Estimates for ideal, clean interfaces

Within surrogate r2SCAN+rVV10, the tetragonal ditantalum silicide (211)/cubic Co₂MnSi(111) interface is found to have an ideal work of separation of 4.58 J m-2.
Within surrogate r2SCAN+rVV10, the fcc copper(110)/monoclinic arsenic telluride (001) interface (remark: this method failed a lab check: work of separation) is found to have an ideal work of separation of 1.64 J m-2.
Within surrogate r2SCAN+rVV10, the tetragonal dihafnium silicide (101)/tetragonal AgLaOS(001) interface (remark: this method failed a lab check: work of separation) is found to have an ideal work of separation of 2.64 J m-2.
the cubic Cu₃VS₄(110)/cubic silicon(110) interface was studied in surrogate r2SCAN+rVV10, where its ideal work of separation equals 1.24 J m-2.
the tetragonal cobalt distannide (110)/rhombohedral Ba₃Nb₂O₈(0001) interface was studied in surrogate r2SCAN+rVV10 (remark: this method failed a lab check: work of separation), where its ideal work of separation equals 0.54 J m-2.
Within surrogate r2SCAN+rVV10, strontium(111) on top of Al-terminated titanium aluminum carbide 312 (0001) (remark: this method has passed no lab check, and failed one on pairs that react) is found to have an ideal work of separation of 1.6 J m-2.
Within surrogate r2SCAN+rVV10, the WC-type zirconium monotelluride (10-10)/cubic TiPtSn(100) interface (remark: this method failed a lab check: work of separation) is found to have an ideal work of separation of 1.16 J m-2.
the tetragonal TaRu(110)/tetragonal tin dioxide (110) interface was studied in surrogate r2SCAN+rVV10 (remark: this method failed a lab check: work of separation), where its ideal work of separation equals 3.12 J m-2.
Within surrogate r2SCAN+rVV10, Fd-3m LaRh2(100) on Pm-3m LaAlO3(100) (remark: this method failed a lab check: work of separation) is found to have an ideal work of separation of 2.14 J m-2.
Within surrogate r2SCAN+rVV10, hafnium(0001) on top of Sn-terminated titanium tin carbide (0001) (remark: this method has passed no lab check, and failed one on pairs that react) is found to have an ideal work of separation of 3.43 J m-2.
the Pu2C3-type yttrium sesquicarbide (110)/hexagonal ruthenium(0001) interface was studied in surrogate r2SCAN+rVV10, where its ideal work of separation equals 2.81 J m-2.
P-3m1 TiSe2(0001) on Pm-3m CuAu3(111) was studied in surrogate r2SCAN+rVV10, where its ideal work of separation equals 0.87 J m-2.
the hexagonal SrAg₅(11-21)/trigonal Cs₂PtC₂(11-20) interface was studied in surrogate r2SCAN+rVV10 (remark: this method failed a lab check: work of separation), where its ideal work of separation equals 0.84 J m-2.
the cubic ruthenium monosilicide (110)/tetragonal Cu₂ZnSiTe₄(110) interface was studied in surrogate r2SCAN+rVV10, where its ideal work of separation equals 1.62 J m-2.
Within surrogate r2SCAN+rVV10, the orthorhombic Pd₃B(001)/monoclinic zinc diarsenide (100) interface (remark: this method failed a lab check: work of separation) is found to have an ideal work of separation of 1.51 J m-2.
P63/mmc Re(0001) on I4/mcm Nb5Si3(110) was studied in surrogate r2SCAN+rVV10, where its ideal work of separation equals 4.58 J m-2.
the face-centered cubic platinum(110)/β-Co(100) interface was studied in surrogate r2SCAN+rVV10, where its ideal work of separation equals 4.43 J m-2.
palladium(111) on top of strontium orthotitanate (001) was studied in surrogate r2SCAN+rVV10 (remark: this method failed a lab check: a work of adhesion's change between two substrates), where its ideal work of separation equals 1.12 J m-2.
Within surrogate r2SCAN+rVV10, gold(001) on top of hafnium carbide (001) (remark: this method has passed no lab check, and failed one on pairs that react) is found to have an ideal work of separation of 1.99 J m-2.
Within surrogate r2SCAN+rVV10, the cubic Cu₃Au(110)/orthorhombic Ba₂ZnBi₂(110) interface (remark: this method failed a lab check: work of separation) is found to have an ideal work of separation of 1.28 J m-2.
the orthorhombic Sr₃P₄(110)/cubic thallium bromide (110) interface was studied in surrogate r2SCAN+rVV10, where its ideal work of separation equals 0.84 J m-2.
Within surrogate r2SCAN+rVV10, the monoclinic Ni₃Sn₄(001)/cubic hafnium nitride (100) interface is found to have an ideal work of separation of 2.06 J m-2.
Within surrogate r2SCAN+rVV10, the hexagonal technetium(0001)/chalcopyrite CaGeN₂(110) interface (remark: this method failed a lab check: work of separation) is found to have an ideal work of separation of 2.28 J m-2.
Im-3m Ta(100) on Pbcn V2C(111) was studied in surrogate r2SCAN+rVV10, where its ideal work of separation equals 4.84 J m-2.
Im-3m Fe(111) on P63/mmc Ti(0001) was studied in surrogate r2SCAN+rVV10, where its ideal work of separation equals 5.25 J m-2.
Within surrogate r2SCAN+rVV10, the cubic trimolybdenum silicide (110)/hexagonal niobium nitride (10-10) interface is found to have an ideal work of separation of 3.4 J m-2.
Within surrogate r2SCAN+rVV10, the cubic TiW(110) [bcc (110)]/β-Ta₂N(0001) interface is found to have an ideal work of separation of 5.31 J m-2.
the cubic ruthenium monosilicide (110)/cubic rubidium hydride (110) interface was studied in surrogate r2SCAN+rVV10, where its ideal work of separation equals 1.06 J m-2.
the tetragonal molybdenum monoboride (001)/cubic potassium chloride (110) interface was studied in surrogate r2SCAN+rVV10 (remark: this method failed a lab check: work of separation), where its ideal work of separation equals 0.53 J m-2.
the fcc copper(100)/trigonal thulium oxysulfide (01-11) interface was studied in surrogate r2SCAN+rVV10 (remark: this method failed a lab check: work of separation), where its ideal work of separation equals 1.38 J m-2.
I4/mcm Mo2B(001) on Pm-3m RuAl(100) was studied in surrogate r2SCAN+rVV10, where its ideal work of separation equals 6.28 J m-2.
the cubic YIr₂(111)/cubic SiC₂N₄(111) interface was studied in surrogate r2SCAN+rVV10 (remark: this method failed a lab check: work of separation), where its ideal work of separation equals 1.96 J m-2.